These calculated values have been blurred a little, so none is exact

| Compound | Space group | Case | Functional | Remark | Result |
|---|---|---|---|---|---|
| 4H-SiC | P63mc | Sc on Si's site next to interstitial C | approximate HSE06 hybrid DFT | Sc_Si–C_i(+3) can rearrange into a lower defect; Sc_Si–C_i(+3) may not be converged | binding energy E_b for Sc_Si⁰ + Cᵢ⁺² + h⁺ ⇌ (Sc_Si–Cᵢ)⁺³ (positive = bound) 1.41 eV |
| zinc-blende GaP | F-43m | N on P's site next to S on P's site | approximate HSE06 hybrid DFT | - | binding energy E_b for Fermi level at the valence band maximum (positive = bound) -0.1 eV |
| HfO₂ | Pca2₁ | pair made of F on the O site and Mg on the Hf site (FO–MgHf) | approximate HSE06 hybrid DFT | the host may rearrange around F_O–Mg_Hf(+2); a lower state of F_O–Mg_Hf(+2) may be missing; the host may rearrange around Mg_Hf(+1) | binding energy E_b for F_O⁺¹ + Mg_Hf⁺¹ ⇌ (F_O–Mg_Hf)⁺² (positive = bound) 0.35 eV |
| diamond (C) | - | pair made of a Sn substitutional and a Sn substitutional (SnC–SnC) | approximate HSE06 hybrid DFT | Sn_C–Sn_C(+1) may not be converged | binding energy E_b for Sn_C⁰ + Sn_C⁰ + h⁺ ⇌ (Sn_C–Sn_C)⁺¹ (positive = bound) -2.03 eV |